Approximate values from a learned model for materials that may not exist (not simulated directly).

We ran ML-r²SCAN+rVV10 with HSE06 band edges on a cubic BaNbO₃(100)/hexagonal WS₂(0001) stack (remark: this method failed a lab check) and found that its n-type SBH is 0.31 eV.
We ran ML-r²SCAN+rVV10 with HSE06 band edges on an α-Ga(001)/cubic CsPbF₃(100) stack (remark: this method failed a lab check) and found that its n-type SBH is 1.30 eV.
When a hexagonal LaCu₂(0001)/trigonal BaMg₂Sb₂(0001) stack is calculated with ML-r²SCAN+rVV10 with HSE06 band edges (remark: this method failed a lab check), the n-type SBH is 0.39 eV.
When a 3C-Ag(110)/NaCl-type LiI(100) stack is calculated with ML-r²SCAN+rVV10 with HSE06 band edges (remark: this method failed a lab check), the n-type SBH is 2.48 eV.
When a cubic Nb₃Pt(111)/hexagonal InGaO₃(0001) stack is calculated with ML-r²SCAN+rVV10 with HSE06 band edges (remark: this method failed a lab check), the n-type SBH is -0.28 eV.
We ran ML-r²SCAN+rVV10 with HSE06 band edges on R-3m Sb(0001) on C2/m HgCdO2(11-1) (remark: this method failed a lab check) and found that its n-type SBH is 0.09 eV.
We ran ML-r²SCAN+rVV10 with HSE06 band edges on a hexagonal Ti₂InN(0001)/tetragonal AlGaAs₂(100) [zincblende (110)] stack, lattice match 2 (remark: this method failed a lab check) and found that its n-type SBH is 0.59 eV.
We ran ML-r²SCAN+rVV10 with HSE06 band edges on a tetragonal Nb₅Se₄(110)/monoclinic HgCdO₂(100) stack (remark: this method failed a lab check) and found that its n-type SBH is 0.01 eV.